| Crystal | Symmetry | Theory | Result |
|---|---|---|---|
| (111) AsFe4MnTl2 surface | I4/mcm | ML-RPBE | OOH adsorption energy using the revised PBE functional of Hammer, Hansen and Nørskov 3.18 eV |
| (101) C13H11NO5 surface | P-1 | ML-r²SCAN+rVV10 | ionization potential (IP) 5.86 eV |
| FeIn6Sn | Pm-3 | ML-DFT-r2SCAN | modulus of rigidity 18.4 GPa |
| Ba10Na3PaPb2S16 | C2/m | ML-r²SCAN+rVV10 | electron effective mass m* 13.2 mₑ |